Estimated by a model fitted to DFT

Crystal; Functional; Remark; Work of separation [J/m²]
I41/amd Sn(101) on I-42d CuInSe2(101); ML-estimated r2SCAN+rVV10; this method failed a lab check: work of separation; 0.7